Estimates, from a fitted model

# ML-estimated workfunction [electron volts]; ML-estimated highest zone-centre phonon frequency [cm-1]; ML-estimated volume per atom [Å³]
Li₂Rh: 3.27 450 13.7
Eu5Al2: 2.54 180 35
P₀.₉Sb₀.₁: 4.63 480 21
BI: 4.47 990 27
B₄Mo₃: 4.67 770 9.6
Nb₀.₇₆₂B₁.₈₈P₀.₁₂: 4.65 860 9.0
BiTeBr0.2Cl0.8: 5.37 190 32
Zr₀.₉₆Hf₀.₀₄S₂ [P3̄m1, #164]: 5.23 340 23